{"formula": "Mg18GaCu3Pt15", "sg": "Pmmn, no. 59", "xc": "ML-r2SCAN", "plasmonic quality −ε1/ε2 at 633 nm": 0.86}
{"formula": "Sn6SiIn2", "sg": "P-62m, no. 189", "xc": "ML-r2SCAN", "plasmonic quality −ε1/ε2 at 633 nm": 1.09}